Source of all values: a machine-learned model estimating the named method's output, not calculations or measurements. Some random noise has been added.

Next is an interface holding 9.1 atoms/nm² of N between nickel monoaluminide (110) and Y-ended yttrium diboride (11-21) (remark: this method has passed no lab check, and failed one on pairs that react), where ML-predicted r2SCAN+rVV10 puts the relaxed adhesion energy (work per area to split the interface, minimized over which surface keeps the impurity) at about 1.0 J m-2.
With the ML-predicted HSE06 functional, the association energy (neutral defects, isolated defects minus complex) for Ba on Ge's site next to Sn on Ge's site in diamond-cubic Ge (Fd-3m) works out to 0.6 eV.
Checked the ML-predicted HSE06 binding energy (neutral pair from neutral constituents, isolated defects minus complex) for interstitial Au next to a Pd substitutional on W in 2H-tungsten diselenide (P6_3/mmc, hexagonal) and got 1.2 eV.
The ML-predicted r2SCAN+rVV10 number for the relaxed work of adhesion of a film of chromium(110) on vanadium nitride (110) with 4.2e14 O atoms per square centimetre at the interface (remark: this method has passed no lab check, and failed one on pairs that react) is 2.7 J m-2.
Going by ML-predicted r2SCAN, the bulk-to-interface segregation energy for one Mg atom in place of a host Si atom placed at the Nb3Rh (relaxed from COD 1538197)-on-silicon(110) interface (remark: an idealized interface) should be about -3.5 eV.
Based on ML-predicted HSE06, the binding energy (isolated defects minus complex) for neutral pair from neutral constituents for the S_Ge–Na_Ge pair in germanium is estimated at 2.9 eV.
Within ML-predicted HSE06, the complex binding energy for neutral defects (> 0 is attractive) for C_O-Ag_Sr in tetragonal strontium titanate (I4/mcm) comes to 0.4 eV.
The short answer is that the ML-predicted HSE06 binding energy (positive if they attract) (between neutral defects) for the Al(Si)–C(Si) pair in Si-I is 0.8 eV.
The relaxed work of adhesion for silver(111) deposited over 4.8 C atoms per square nanometre on Ti-ended Ti2SC(0001) (remark: not checked against measurements), according to ML-predicted r2SCAN, is 2.2 J m-2.
Modelling a Cr_Si-Y_Ge pair in zinc-blende Si0.5Ge0.5 (ordered alloy structure) with ML-predicted HSE06, one finds that the binding energy Eb (neutral pair from neutral constituents, energy released on pairing) is about 2.8 eV.
The pair binding energy (neutral charge states, negative if unbound) obtained with ML-predicted HSE06 for a pair of adjacent defects in monolayer molybdenum diselenide comprising C substituting for Se and the Ta_Mo substitutional defect is 0.56 eV.
